| compound | case | functional | remark | result |
|---|---|---|---|---|
| amorphous Si76Sc13Al11 oxynitride with 18% N | - | ML-r²SCAN | a learned potential made the glass | predicted gap with tail states 3.5 eV |
| β-hafnium metal | isolated Al solute atom | ML-r²SCAN | - | heat of solution from its element -0.6 eV |